Surrogate-model predictions

TaB(101) (CrB type)/Li(110) interface / ML-predicted r2SCAN+rVV10 (remark: this method has passed no lab check, and failed one on pairs that react) / work of interfacial separation per unit area 2.26 J/m2
I4/mcm Zr2Si(211) on I4/mmm In(001) / ML-predicted r2SCAN+rVV10 / interface separation energy 2.12 J/m2
FeRh(100) [Pm-3m] with a Ca(110) [Fm-3m] overlayer / ML-predicted r2SCAN+rVV10 / interface separation energy 2.85 J/m2
Fm-3m LiBr(110) on Pm-3m KMgH3(100) / ML-predicted r2SCAN+rVV10 / interface separation energy 0.37 J/m2
BaS3(100) [P-421m] with a PbF2(111) [Fm-3m] overlayer / ML-predicted r2SCAN+rVV10 / interface separation energy 0.67 J/m2
Nb5B6(010) [Cmmm] with a Ni(111) [Fm-3m] overlayer / ML-predicted r2SCAN+rVV10 / interface separation energy 4.69 J/m2
WP2(010) [Cmc21] with a MoB(001) [I41/amd] overlayer / ML-predicted r2SCAN+rVV10 / interface separation energy 2.13 J/m2
CuS(0001) [P63/mmc] with a Pd2Si(0001) [P-62m] overlayer / ML-predicted r2SCAN+rVV10 / interface separation energy 1.82 J/m2